Surrogate-model predictions

| Crystal | Method | Remark | Result |
|---|---|---|---|
| TiN(100) on a MoSi₂(101) substrate | ML-estimated r2SCAN+rVV10 | - | work of separation per unit area 1.71 J m⁻² |
| SiTe₂(0001) on a TiS₃(10-1) substrate | ML-estimated r2SCAN+rVV10 | this method failed a lab check: work of separation | work of separation per unit area 0.3 J m⁻² |
| RuO₂(110) on a Co₂MnAl(100) substrate | ML-estimated r2SCAN+rVV10 | - | work of separation per unit area 3.94 J m⁻² |
| Cu₂ZnSnS₄(001) on a TlBr(100) substrate | ML-estimated r2SCAN+rVV10 | - | work of separation per unit area 0.53 J m⁻² |
| LaYO₃(100) on a BAs(110) substrate | ML-estimated r2SCAN+rVV10 | - | work of separation per unit area 1.38 J m⁻² |
| MgAu(111) on a Sc₅Ge₃(0001) substrate | ML-estimated r2SCAN+rVV10 | - | work of separation per unit area 2.81 J m⁻² |
| La(111)/ilmenite-type MgTiO₃(10−14) | ML-estimated r2SCAN+rVV10 | this method failed a lab check: a work of adhesion's change between two substrates | interface separation energy 1.5 J m⁻² |
| Sb₂Te₂Se(0001) on a K₂PdCl₄(100) substrate | ML-estimated r2SCAN+rVV10 | - | work of separation per unit area 0.16 J m⁻² |
| P42/mnm RuO2(110) on Im-3m V(100) | ML-estimated r2SCAN+rVV10 | - | work of separation per unit area 6.13 J m⁻² |
| TaO₂(100) on a BaMoO₃(100) substrate | ML-estimated r2SCAN+rVV10 | - | work of separation per unit area 1.5 J m⁻² |
| tetragonal BaTiO₃(100) on a ZnAl₂Se₄(001) substrate | ML-estimated r2SCAN+rVV10 | - | work of separation per unit area 1.5 J m⁻² |
| P63/mmc CrSb(10-10) on I4/m Nb21S8(100) | ML-estimated r2SCAN+rVV10 | - | work of separation per unit area 2.26 J m⁻² |
| Cmcm CrB(021) on Fm-3m Al(100) | ML-estimated r2SCAN+rVV10 | - | work of separation per unit area 4.55 J m⁻² |
| NbPd₃(001) on a Fe₃Si(100) substrate | ML-estimated r2SCAN+rVV10 | - | work of separation per unit area 5.59 J m⁻² |
| TiN(100) on an YGa₂(0001) substrate | ML-estimated r2SCAN+rVV10 | - | work of separation per unit area 1.65 J m⁻² |
| MgO(100) on a K₃AuO(110) substrate | ML-estimated r2SCAN+rVV10 | - | work of separation per unit area 0.55 J m⁻² |
| Os(0001)/TiO₂(001) (anatase type) | ML-estimated r2SCAN+rVV10 | this method failed a lab check: a work of adhesion's change between two substrates | interface separation energy 1.55 J m⁻² |
| CeO₂(110) on a NaMgF₃(010) substrate | ML-estimated r2SCAN+rVV10 | - | work of separation per unit area 0.86 J m⁻² |
| R-3m PtTe(0001) on Pm-3m YZn(110) | ML-estimated r2SCAN+rVV10 | - | work of separation per unit area 1.91 J m⁻² |
| BaPd(010) on a HfSe₂(0001) substrate | ML-estimated r2SCAN+rVV10 | this method failed a lab check: work of separation | work of separation per unit area 1 J m⁻² |
| VRh₃(100) on a HfMo₂(111) substrate | ML-estimated r2SCAN+rVV10 | - | work of separation per unit area 5.67 J m⁻² |
| VNi₃(112) on a Li(100) substrate | ML-estimated r2SCAN+rVV10 | - | work of separation per unit area 2.23 J m⁻² |
| SiO₂(001) [P4₃2₁2] on a CaWO₄(001) substrate | ML-estimated r2SCAN+rVV10 | - | work of separation per unit area 2.23 J m⁻² |
| ScAs(100) on a HgPo(100) substrate | ML-estimated r2SCAN+rVV10 | - | work of separation per unit area 0.79 J m⁻² |
| Os(0001) on a Si₂N₂O(110) substrate | ML-estimated r2SCAN+rVV10 | this method failed a lab check: work of separation | work of separation per unit area 2.38 J m⁻² |
| R-3m Ca2AsI(0001) on P63/mmc BN(0001) | ML-estimated r2SCAN+rVV10 | - | work of separation per unit area 0.2 J m⁻² |
| CoAl(110) on a Nb₃Al₂C(110) substrate | ML-estimated r2SCAN+rVV10 | - | work of separation per unit area 3.48 J m⁻² |
| β-Co(100) on a DyH₂(111) substrate | ML-estimated r2SCAN+rVV10 | - | work of separation per unit area 2.42 J m⁻² |
| Fm-3m InTe(100) on Cmcm ScGe(010) | ML-estimated r2SCAN+rVV10 | - | work of separation per unit area 1.15 J m⁻² |
| P4/mbm Mo3B2(201) on I-42d ZnSnAs2(110) | ML-estimated r2SCAN+rVV10 | this method failed a lab check: work of separation | work of separation per unit area 2.2 J m⁻² |
| YF₃(010) on a HfO₂(010) [Pbca] substrate | ML-estimated r2SCAN+rVV10 | - | work of separation per unit area 1.42 J m⁻² |
| NaTmS₂(10-14) on a CdTe(110) substrate | ML-estimated r2SCAN+rVV10 | - | work of separation per unit area 0.35 J m⁻² |